Output of a DFT surrogate for known or invented materials (not calculations):

Formula; Symmetry; Method; Vibrational free energy (600 K) [meV/atom]
Cu(HSeS3)2; P21/c; ML-r²SCAN+rVV10; -91
KMnSnC4; Imma; ML-DFT (r2SCAN); -45
RbPO3NH3; P21/c; ML-DFT (r2SCAN); 75
Na3Y2ScTe6; C2/m; ML-r²SCAN+rVV10; -210
HfSnO4; P21/c; ML-DFT (r2SCAN); -45
Al10Zn2Fe11Au3; C2/c; ML-DFT (r2SCAN); -117
HfAgO4; C2/m; ML-r²SCAN+U; -62
K3CdBr5; I4/mcm; ML-r²SCAN+rVV10; -261